Estimates, from a fitted model

ML-estimated band gap [electronvolts]
Li0.1Na0.9Cl = 8.3
Bi0.58Er0.42VO4 = 2.6
Ba2CoSn2O7 = 2.4
CuBiSBr2 = 1.1
SnCl1.8F0.2 = 3.9
Mn2S3O8 = 4.6
CeZn4P12 = 0.9
NiMoSe5 = 0.63
Cu(SbSe3)2 = 0.9
InGaTe = 0.77
Ba1.724H2.447Cl0.8I0.2 = 3.2
Ti1.03Co0.97CuS4 = 0.40
RbHg2Br3.5Cl1.5 = 3.2
K0.9Na0.1AlSiO4 = 7.2
Li3HfTl3Si3S14 = 2.5
CsYbCdS3 = 2.7
InH3NCl3 = 4.5
NbBr3O = 2.3
CuBiSeF2 = 1.4
CdHg2Se3 = 0.56
RbBaAsO4 = 5.4
Ag0.9Li0.1InTe2 = 1.0
CCl0.8Br3.2 = 4.0
AgAs(PS3)2 = 2.1
BaAl2S4 = 5.0
Sr3PBr3 = 2.9
GaSn2Bi3S8 = 1.2
Li2CuGeS4 = 2.5
Zn0.71Hg0.29Se = 1.4
Cd2As0.6P2.4Cl = 1.8
Sr0.96Cu0.04O = 3.6
Pb0.7Sr0.3Se (Fm-3m) = 1.1